Estimates, from a fitted model

Columns: ML-estimated band gap [electronvolts]; ML-estimated highest Γ-point phonon frequency [cm⁻¹]; ML-estimated thermal conductivity κ [W/m·K]; ML-estimated polycrystalline bulk modulus [GPa]
Ba4SSe2.95Te0.05, 3.32 179 2.86 42.4
Mn3Sb(VO4)3, 1.93 859 2.33 108
TaCu3S3.4Se0.6, 2.66 419 2.64 46.5
SiBi0.3Ge2.7, 0.50 409 6.2 73
Tl0.08InCu0.55Ag0.32Te2 (I-42d, No. 122), 0.87 182 1.31 38.3
K2.99Rb0.01Ti2Cl9, 1.84 342 0.84 16.7
Ga6Te7, 1.38 264 3.42 29.8
Ba0.8Mg0.2Se, 3.04 220 1.42 41.5
AsPt3S4Cl, 1.57 449 4.95 39.8
Tl3Co2NiI4Cl5, 2.13 312 0.53 19.6
SrSF (C2/m, No. 12), 2.80 516 2.03 56
GaP0.9Sb0.1, 1.95 378 23.0 83
CoTiOSe2 (R-3), 0.51 533 2.46 56
Al0.85Ga0.15As0.91Sb0.09 (F-43m, No. 216), 1.92 388 13.4 72
Zn0.79Ba0.21O, 3.44 641 2.87 112
Cu4MnSn2S7, 1.36 372 1.89 70
Cs2AgBiCl0.7I5.3 (Fm-3m, No. 225), 1.95 172 0.293 19.6
Na4CrSi2SbS9, 1.90 561 0.83 32.7
Eu0.1Pb0.9Se, 0.43 71.0 1.12 51
SiH4, 9.61 2453 6.9 3.52
RbMg2BCl2O3, 7.23 1292 2.66 30.2
Na2Ga6Ge3S11, 2.74 404 1.64 35.1
Sn0.23Ge0.77Se, 0.99 216 0.84 35.3
CsCdC3N3O3, 4.84 2039 1.43 20.0
NaYb(PO3)2, 2.90 1148 3.30 70
Rb2NaScI6, 2.83 208 0.54 13.2
SrIr(PS4)2, 2.06 590 1.48 28.5
CdTe0.92Se0.08, 1.44 164 2.70 42.0
AgHgSI0.96Br0.04, 2.16 338 0.254 24.7
Y3Mn6As2N5, 0.53 577 4.99 107
BiSe0.73S0.27I, 1.31 250 0.58 23.3
In0.06Al0.94N, 5.33 783 26.8 200